Learned estimates of DFT results.

| compound | theory | remark | work of separation [J m⁻²] |
|---|---|---|---|
| Al3Sc (111) bonded to KBr (110) | ML-r²SCAN+rVV10 | this method failed a lab check | 0.38 |
| Pb (111) bonded to HfSi (210) | ML-r²SCAN+rVV10 | this method failed a lab check | 1.34 |
| Os (0001) bonded to MoO2 (−101) | ML-r²SCAN+rVV10 | this method failed a lab check | 2.10 |
| CuAu(101) on Bi2O3(010) (bismite structure) | ML-r²SCAN+rVV10 | this method failed a lab check | 0.68 |
| W (110) bonded to ZrC (110) | ML-r²SCAN+rVV10 | this method failed a lab check | 4.89 |
| Al (111) bonded to Al-terminated Nb2AlC (0001) | ML-r²SCAN+rVV10 | this method failed a lab check | 2.48 |
| CuPd (110) bonded to BaO (110) | ML-r²SCAN+rVV10 | this method failed a lab check | 1.30 |
| Tl (0001) bonded to MoO2 (100) | ML-r²SCAN+rVV10 | this method failed a lab check | 0.79 |
| Sn(100) on YTaO4(−111) (M′-fergusonite structure) | ML-r²SCAN+rVV10 | this method failed a lab check | 0.44 |
| Au (001) bonded to Zr-terminated CaZrO3 (010) | ML-r²SCAN+rVV10 | this method failed a lab check | 1.05 |
| Ga (010) bonded to rutile-structured GeO2 (100) | ML-r²SCAN+rVV10 | this method failed a lab check | 0.85 |
| Zr (0001) bonded to Nb2O5 (111) | ML-r²SCAN+rVV10 | this method failed a lab check | 3.51 |